Task: estimate the ML-DFT (r2SCAN) result for Y<sub>5</sub>Pd<sub>2</sub>In<sub>3</sub> (Cmcm).
Answer: resistivity at 300 K 102 μΩ cm

Q: What does ML-DFT (r2SCAN) give for Ti3Rh (P63/mmc)?
A: The resistivity at 300 K is 78 μΩ cm.

Q: What does ML-DFT (r2SCAN) give for Zr<sub>8</sub>TaN<sub>9</sub> (R3m)?
A: The resistivity at 300 K is 31.0 μΩ cm.

Task: estimate the ML-DFT (r2SCAN) result for DyPt₄In₄ (P6₃/mmc).
Answer: resistivity at 300 K 13.5 μΩ cm

Task: estimate the ML-DFT (r2SCAN) result for MgHf<sub>3</sub>N<sub>4</sub> (Pm-3m).
Answer: resistivity at 300 K 14.7 μΩ cm

Q: What does ML-DFT (r2SCAN) give for ScIrAl<sub>5</sub> (P4/mmm)?
A: The resistivity at 300 K is 13.0 μΩ cm.

Q: What does ML-DFT (r2SCAN) give for yttrium tritelluride (Cmcm)?
A: The resistivity at 300 K is 22.2 μΩ cm.

Q: What does ML-DFT (PBEsol) give for HfMo<sub>3</sub>N<sub>4</sub> (C2/m)?
A: The resistivity at 300 K is 71 μΩ cm.

Task: estimate the ML-DFT (PBEsol) result for NaHg (P-1).
Answer: resistivity at 300 K 30.3 μΩ cm

Q: What does ML-DFT (r2SCAN) give for CsTlTaWO<sub>6</sub> (R3m)?
A: The resistivity at 300 K is 35.6 μΩ cm.

Q: What does ML-DFT (PBEsol) give for Co<sub>2</sub>Ru (Cmcm)?
A: The resistivity at 300 K is 20.8 μΩ cm.

Task: estimate the ML-DFT (r2SCAN) result for Ca2Mg2ZrGe2 (C2/c).
Answer: resistivity at 300 K 68 μΩ cm